{"compound": "largely disordered CaCd/a-HfSiO4, interfacial oxygen 7 nm⁻²", "method": "ML-r2SCAN", "remark": "a learned potential made the glass", "unrelaxed work of separation [J/m²]": 2.42}
{"compound": "Ta3Re on amorphous HfO2", "method": "ML-r2SCAN", "remark": "a learned potential made the glass", "unrelaxed work of separation [J/m²]": 3.41}
{"compound": "AlCr on amorphous Al2O3 with 7 O/nm² between them", "method": "ML-r2SCAN", "remark": "a learned potential made the glass", "unrelaxed work of separation [J/m²]": 2.33}
{"compound": "crystalline MoNbC2/a-HfO2, interfacial oxygen 2 nm⁻²", "method": "ML-r2SCAN", "remark": "a learned potential made the glass", "unrelaxed work of separation [J/m²]": 2.82}
{"compound": "Bi3W on amorphous HfO2", "method": "ML-r2SCAN", "remark": "a learned potential made the glass", "unrelaxed work of separation [J/m²]": 0.22}
{"compound": "Zn3Sb on amorphous ZrO2", "method": "ML-r2SCAN", "remark": "a learned potential made the glass", "unrelaxed work of separation [J/m²]": 0.79}
{"compound": "crystalline TaWN2/a-Al2O3", "method": "ML-r2SCAN", "remark": "a learned potential made the glass", "unrelaxed work of separation [J/m²]": 1.18}
{"compound": "Ti3Be/a-HfO2", "method": "ML-r2SCAN", "remark": "a learned potential made the glass", "unrelaxed work of separation [J/m²]": 4.04}
{"compound": "crystalline Zr3WC4/a-HfO2", "method": "ML-r2SCAN", "remark": "a learned potential made the glass", "unrelaxed work of separation [J/m²]": 1.79}
{"compound": "Re3Ir/a-Al2O3", "method": "ML-r2SCAN", "remark": "a learned potential made the glass", "unrelaxed work of separation [J/m²]": 1.96}
{"compound": "Y3Zn on amorphous Al2O3", "method": "ML-r2SCAN", "remark": "a learned potential made the glass", "unrelaxed work of separation [J/m²]": 3.80}
{"compound": "Lu3V/a-SiO2", "method": "ML-r2SCAN", "remark": "a learned potential made the glass", "unrelaxed work of separation [J/m²]": 3.49}
{"compound": "MnSi3/a-ZrO2", "method": "ML-r2SCAN", "remark": "a learned potential made the glass", "unrelaxed work of separation [J/m²]": 1.74}
{"compound": "Ag3Ru on amorphous HfO2", "method": "ML-r2SCAN", "remark": "a learned potential made the glass", "unrelaxed work of separation [J/m²]": 0.60}
{"compound": "Pt3Cu/a-SiO2", "method": "ML-r2SCAN", "remark": "a learned potential made the glass", "unrelaxed work of separation [J/m²]": 0.54}
{"compound": "Co3Cr on amorphous ZrO2", "method": "ML-r2SCAN", "remark": "a learned potential made the glass", "unrelaxed work of separation [J/m²]": 2.33}